crystal	space group	system	functional	result
MgWMoN4	R3m	-	ML-DFT (r2SCAN)	lattice contribution to the thermal conductivity at room temperature (directional average, single isotope per element, r2SCAN + BTE) 94 W/(m·K)
Cd4Si2SnGeP8	I-4	300 K	ML-DFT (r2SCAN)	isotopically pure κph 10.8 W/(m·K)
CaGeO2(O2)	P2/c	at 300 K	ML-DFT (r2SCAN)	isotopically pure κph 5.7 W/(m·K)
NiNb2O6 (nickel niobate)	Pm	300 K	ML-r2SCAN+U	isotopically pure κph 5.0 W/(m·K)
Li6S3Cl2	P21/c	temperature: 300	ML-DFT (r2SCAN)	lattice contribution to the thermal conductivity at room temperature (directional average, single isotope per element, r2SCAN + BTE) 1.40 W/(m·K)
HfMg4As2Cl6	P1	-	ML-DFT (r2SCAN)	lattice contribution to the thermal conductivity at room temperature (directional average, single isotope per element, r2SCAN + BTE) 1.49 W/(m·K)
MoCuO2	P63/mmc	300 K	ML-DFT (r2SCAN)	isotopically pure κph 47 W/(m·K)
NaSm3GeS7	P63	-	ML-DFT (r2SCAN)	lattice contribution to the thermal conductivity at room temperature (directional average, single isotope per element, r2SCAN + BTE) 2.15 W/(m·K)
ScBi3Te6	R-3m	temperature: 300	ML-r2SCAN+rVV10	lattice contribution to the thermal conductivity at room temperature (directional average, single isotope per element, r2SCAN + BTE) 1.43 W/(m·K)
CsAgTe	P213	300 K	ML-DFT (r2SCAN)	isotopically pure κph 0.35 W/(m·K)
sodalite (Na4Al3Si3O12Cl)	-	300 K	ML-DFT (r2SCAN)	isotopically pure κph 4.6 W/(m·K)
Y2MgS4	Fd-3m	at 300 K	ML-r2SCAN+rVV10	isotopically pure κph 8.6 W/(m·K)
Mg3Si6As8	R-3m	-	ML-DFT (r2SCAN)	lattice contribution to the thermal conductivity at room temperature (directional average, single isotope per element, r2SCAN + BTE) 6.9 W/(m·K)
Ta2Ni2InGa	P-4m2	-	ML-DFT (r2SCAN)	lattice contribution to the thermal conductivity at room temperature (directional average, single isotope per element, r2SCAN + BTE) 14.9 W/(m·K)
Hf3Ge9Ru5	Pbcn	300 K	ML-DFT (r2SCAN)	isotopically pure κph 2.21 W/(m·K)
ordered Al1.5In0.5Te3	R3m	-	ML-r2SCAN+rVV10	lattice contribution to the thermal conductivity at room temperature (directional average, single isotope per element, r2SCAN + BTE) 1.89 W/(m·K)
Sr2FeO3F	P-3m1	300 K	ML-r2SCAN+U	isotopically pure κph 3.3 W/(m·K)
Cu2CdSnTe3Se	Cm	300 K	ML-r2SCAN+rVV10	isotopically pure κph 4.5 W/(m·K)
Li3BaP2	C2/m	temperature: 300	ML-DFT (r2SCAN)	lattice contribution to the thermal conductivity at room temperature (directional average, single isotope per element, r2SCAN + BTE) 1.94 W/(m·K)
NaMgSb	P4/nmm	-	ML-DFT (r2SCAN)	lattice contribution to the thermal conductivity at room temperature (directional average, single isotope per element, r2SCAN + BTE) 2.33 W/(m·K)
BaGa2Sn2O8	P1	-	ML-DFT (r2SCAN)	lattice contribution to the thermal conductivity at room temperature (directional average, single isotope per element, r2SCAN + BTE) 3.6 W/(m·K)
YGa(BO3)2	R-3	300 K	ML-DFT (r2SCAN)	isotopically pure κph 9.2 W/(m·K)
La2TiTe5	Pnma	300 K	ML-DFT (r2SCAN)	isotopically pure κph 1.01 W/(m·K)
Ba2MgBi2	Cmc21	300 K	ML-r2SCAN+rVV10	isotopically pure κph 1.51 W/(m·K)